Task: estimate the ML-r²SCAN result for a-(SiO$_{2}$)$_{0.693}$(Sc$_{2}$O$_{3}$)$_{0.183}$(Ta$_{2}$O$_{5}$)$_{0.124}$ (remark: a learned potential made the glass).
Answer: predicted bandgap with tail states 4.06 eV